Approximate values from a learned model for real and hypothetical materials (not calculations).

ML-r²SCAN+rVV10 with HSE06 band edges predicts that monolayer BiOBr on PtTe2 (remark: this method failed a lab check) has a Φ_Bn of -0.28 eV.